Surrogate-model predictions

We ran estimated HSE06 on Y substituting for Hf paired with an extra, interstitial O atom in monoclinic HfO2 and found that its binding energy (positive if they attract) (Y_Hf(-1) + O_i(-2) → Y_Hf–O_i(-3)) is -0.07 eV.
When a complex of Se on the O site and a vacant O site in hexagonal La2O3 (P-3m1) is calculated with surrogate HSE06, the Fermi-level-dependent binding energy at the conduction band's bottom is 0.57 eV.
We ran ML-HSE06 on a single Li interstitial paired with Ga substituting for Zr at nearest-neighbour distance in monoclinic ZrO2 and found that its complex binding energy for total charge -2 is 0.75 eV.
When one Sn atom in place of a host Al atom next to an interstitial Cu atom in α-Al2O3 (R-3c) is calculated with ML-predicted HSE06, the binding energy evaluated at the conduction band's bottom is 0.82 eV.
We ran ML-predicted HSE06 on the Ti-on-Ga substitution and substitutional P on the O site on neighbouring sites in β-Ga2O3 and found that its energy released by the reaction P_O(-1) + Ti_Ga(+1) → P_O–Ti_Ga(0) is 0.46 eV.
When Li replacing an Al atom paired with Sn on the La site in rhombohedral perovskite LaAlO3 is calculated with estimated HSE06, the binding energy (Fermi level at the conduction band's bottom) is -0.03 eV.
We ran surrogate HSE06 on a W_Ga substitution next to the As vacancy in zinc-blende GaAs (F-43m) and found that its defect-pair binding energy for W_Ga(+1) + v_As(0) → W_Ga–v_As(+1) is 1.46 eV.
We ran ML-estimated HSE06 on a complex of substitutional gallium on the cadmium sublattice and interstitial potassium in zinc-blende CdTe and found that its pair binding energy at total charge +2 is -0.27 eV.
We ran surrogate HSE06 on O on Mg's site next to S on O's site in periclase (MgO) and found that its binding energy (positive if they attract) (O_Mg(-2) + S_O(0) → O_Mg–S_O(-2)) is 2.25 eV.
We ran ML-HSE06 on the first-neighbour pair formed by a single Sn atom replacing Ge and the Ge vacancy in zinc-blende SiGe (an ordered alloy) and found that its complex binding energy with E_F at the conduction band's bottom is 0.47 eV.
We ran ML-predicted DFT-HSE06 on N on Si's site next to interstitial vanadium (V, which isn't a vacancy) in diamond cubic Si (Fd-3m) and found that its binding energy (positive if they attract) (between neutral defects) is 2.32 eV.
We ran ML-predicted HSE06 on Mn on Zn's site next to S on O's site in wurtzite ZnO (P63mc) and found that its reaction energy gain for Mn_Zn(+1) + S_O(0) → Mn_Zn–S_O(+1) is 0.3 eV.
We ran ML-predicted HSE06 on a vacancy of N next to interstitial K in wurtzite GaN and found that its equilibrium binding energy at mid-gap is -0.05 eV.
We ran ML-predicted HSE06 on a nearest-neighbor pair of an extra, interstitial Na atom and a Fe interstitial in HfSiO4 (I41/amd) and found that its binding energy (positive if they attract) (Fe_i(+2) + Na_i(+1) → Fe_i–Na_i(+3)) is -0.6 eV.
We ran ML-HSE06 on the Ba_In-La_Zn complex in InGaZnO4 (P2/m) (an ordered alloy) and found that its binding energy with pair and constituents neutral is 2.61 eV.
When a complex of Si occupying one Ge site and substitutional Te on the Ge site at nearest-neighbour separation in diamond-cubic Ge is calculated with ML-HSE06, the neutral complex dissociation energy is -0.08 eV.
When a vacancy of Zr next to interstitial Fe in HfZrO4 (Pc) (an ordered alloy) is calculated with ML-HSE06, the binding energy, neutral complex from neutral partners is 7.27 eV.
We ran ML-predicted HSE06 on a complex of Be in place of one Si atom and Se replacing a C atom in 3C-SiC and found that its reaction energy gain for Be_Si(-2) + Se_C(+2) → Be_Si–Se_C(0) is 3.15 eV.
When Si on C's site next to Ti on C's site in diamond (C) is calculated with estimated HSE06, the binding energy of the complex formed via Si_C(0) + Ti_C(0) → Si_C–Ti_C(0) is -2.06 eV.
When a Be_i interstitial beside P on the B site in hexagonal BN is calculated with ML-estimated HSE06, the binding energy (Fermi level at mid-gap) is 1.31 eV.
When Mg on Zn's site next to Re on Zn's site in zinc-blende ZnS is calculated with ML-predicted HSE06, the binding energy for Mg_Zn(0) + Re_Zn(+2) → Mg_Zn–Re_Zn(+2) is 0.09 eV.
We ran ML-predicted HSE06 on C at a site normally held by O immediately neighbouring Zn substituting for Si in α-quartz SiO2 and found that its binding energy (positive if they attract) (Fermi level at the valence band's top) is 6.93 eV.
We ran ML-HSE06 on a complex of one K atom in place of a host Mo atom and the H interstitial at nearest-neighbour separation in bulk 2H-MoS2 and found that its binding energy (attraction positive) for K_Mo(-3) + H_i(+1) → K_Mo–H_i(-2) is 1.87 eV.
When the Ge_Ga-Na_Ga complex in CuAu-I ordered InGaAs2 (P-4m2) (an ordered alloy) is calculated with surrogate HSE06, the complex binding energy for total charge 0 is 0.41 eV.